crystal	theory	remark	work of adhesion Wad for rigid separation [J m-2]
PtSr/amorphous SiO2 interface	ML-DFT-r2SCAN	a learned potential made the glass	1.7
Mg3Mo/amorphous ZrO2 interface	ML-DFT-r2SCAN	a learned potential made the glass	2.0
crystalline AlIr/amorphous HfO2 interface	ML-DFT-r2SCAN	a learned potential made the glass	2.8
largely disordered La3Mo/amorphous HfSiO4 interface	ML-DFT-r2SCAN	a learned potential made the glass	3.1
crystalline MoTaN2/amorphous ZrO2 interface, with 4.5 interfacial O atoms per nm²	ML-DFT-r2SCAN	a learned potential made the glass	4.5
crystalline V3Mo on amorphous Al2O3 with 7 O/nm² between them	ML-DFT-r2SCAN	a learned potential made the glass	1.9
HfGa/amorphous HfO2 interface, with 2 interfacial O atoms per nm²	ML-DFT-r2SCAN	a learned potential made the glass	3.2
crystalline IrN/amorphous HfO2 interface	ML-DFT-r2SCAN	a learned potential made the glass	1.9
Fe3Ca on amorphous Al2O3 with 7 O/nm² between them	ML-DFT-r2SCAN	a learned potential made the glass	2.3
Au3Pt/amorphous ZrO2 interface, with 4.5 interfacial O atoms per nm²	ML-DFT-r2SCAN	a learned potential made the glass	2.5
crystalline Nb3Co on amorphous HfO2 with 2 O/nm² between them	ML-DFT-r2SCAN	a learned potential made the glass	3.3
SnHf/amorphous HfO2 interface	ML-DFT-r2SCAN	a learned potential made the glass	1.8
RuSr/amorphous HfSiO4 interface	ML-DFT-r2SCAN	a learned potential made the glass	2.1
Rh/amorphous ZrO2 interface	ML-DFT-r2SCAN	a learned potential made the glass	1.8
Cr3Mo/amorphous SiO2 interface	ML-DFT-r2SCAN	a learned potential made the glass	1.8
crystalline Hf3VC4/amorphous ZrO2 interface	ML-DFT-r2SCAN	a learned potential made the glass	2.1